Machine-learning estimates, not calculations

Q: What does surrogate HSE06 give for vanadium migration by the interstitial mechanism in C (Fd-3m) (diamond-cubic, charge -1)?
A: The migration barrier is 3.21 eV.

Task: estimate the ML-estimated HSE06 result for the (H_i–Re_Ga) defect complex in 3C-gallium phosphide (remark: shallow levels aren't counted).
Answer: (0/-) thermodynamic transition level above the valence band edge 1.41 eV

Q: What does estimated r²SCAN give for vacancy-mediated Zn diffusion on the Si sublattice in 4H-silicon carbide (2- charge state)?
A: The migration barrier is 3.7 eV.

Q: What does ML-estimated HSE06 give for Se on N's site next to interstitial Fe in wurtzite AlN (P63mc)?
A: The E_bind for neutral pair from neutral constituents (positive if bound) is 0.47 eV.

Task: estimate the estimated HSE06 result for a vacancy of Ga next to interstitial O in β-Ga2O3 (C2/m).
Answer: E_bind for V_Ga[3-] + O_i[0] -> (V_Ga-O_i)[3-] (positive if bound) 0.78 eV

Task: estimate the ML-HSE06 result for Be on Ge's site next to vanadium (V, which isn't a vacancy) on Si's site in zinc-blende SiGe (F-43m) (an ordered alloy).
Answer: E_bind for Be_Ge[2-] + vanadium_Si[0] -> (Be_Ge-vanadium_Si)[2-] (positive if bound) 0.16 eV

Task: estimate the ML-predicted HSE06 result for the (Cu_i–P_O) defect complex in monoclinic hafnium oxide (P21/c, #14) (remark: shallow levels aren't counted).
Answer: (4+/+) thermodynamic transition level above the valence band edge 2.01 eV

Q: What does surrogate r²SCAN give for Bi migration by the interstitial mechanism in ZrO2 (P42/nmc) (tetragonal, charge +1)?
A: The migration barrier is 1.37 eV.